Read every value below as a machine-learned estimate of what the stated method would give, not as a calculation or measurement. Some random noise has been added.

Modelling an extra Al atom on the monolayer paired with an added Ni atom on top of the layer at nearest-neighbour distance in 1L MoS2 with estimated HSE, one finds that the neutral binding energy (referenced to the two isolated neutral defects, positive if pairing is favoured) is about 1.83 eV.
If you need the association energy (neutral pair from neutral constituents, energy released on pairing) for the complex formed by a sulfur dopant on a carbon site and titanium in an interstitial position in 3C-SiC, estimated HSE gives -0.22 eV.
With exchange and correlation described by estimated HSE, the binding energy (positive if they attract) (between neutral defects) for the tungsten-magnesium pair (W_Zn–Mg_Zn) in ZnTe is 0.5 eV.
With the estimated HSE functional, the association energy (positive if bound) for neutral pair from neutral constituents for the yttrium-tungsten pair (Y(Ga)–Wᵢ) in beta-gallium oxide works out to 1.1 eV.
According to estimated HSE, the binding energy (positive if they attract) (between neutral defects) for Ni on Cu's site next to interstitial Pd in Cu2O (Pn-3m) equals 1.0 eV.
Based on estimated HSE, the binding energy (positive if bound) for neutral pair from neutral constituents for Y on Ti's site next to interstitial Zr in anatase TiO2 (I41/amd) is estimated at 3.78 eV.
The estimated HSE functional places the binding energy E$_{b}$ for neutral pair from neutral constituents (positive if bound) for a pair made of a substitutional As impurity at the O site and a Zr self-interstitial in zircon-type ZrSiO$_{4}$ at about 4.9 eV.
For the Ca_Ga–F_As center in zinc blende GaAs (F-43m), the estimated HSE binding energy of the complex (positive means attraction) for neutral pair from neutral constituents is about 3.31 eV.
System: interstitial B paired with a Sb-on-N substitution in zincblende BN; functional: estimated HSE; E_bind for neutral defects (energy released on pairing): -0.1 eV.
Estimated HSE puts the E<sub>bind</sub> for neutral pair from neutral constituents (> 0 is attractive) for the Ag<sub>i</sub>-Ti<sub>i</sub> associate in monoclinic ordered Hf<sub>0.5</sub>Zr<sub>0.5</sub>O<sub>2</sub> (Pc, no. 7, alloy in an ordered configuration) at 0.5 eV.
The estimated HSE functional places the binding energy (positive if they attract) (between neutral defects) for a Pt–W defect pair (Pt_i–W_Zr) in baddeleyite (zirconium oxide) at 3.15 eV.
Within the estimated HSE approximation, the binding energy (positive if they attract) (between neutral defects) for the iron–tungsten complex (Fe_In–W_i) in CuAu-I ordered InGaAs2 (ordered alloy) takes the value 1.66 eV.
Estimated HSE puts the binding energy E$_b$ (neutral pair from neutral constituents, positive if bound) for the vacancy–Na complex ($\mathrm{Va_{Ga}}$–$\mathrm{Na_{Zn}}$) in indium gallium zinc oxide (P2/m, an ordered alloy) at about -0.22 eV.
In this work, the binding energy (energy released on pairing) for neutral defects for a manganese interstitial next to yttrium incorporated on the hafnium sublattice in m-hafnium oxide at the estimated HSE level is 5.1 eV.
Estimated HSE puts the binding energy (positive if they attract) (between neutral defects) for a complex of the lithium interstitial and a magnesium dopant on an aluminum site in 2H-AlN at about 4.99 eV.
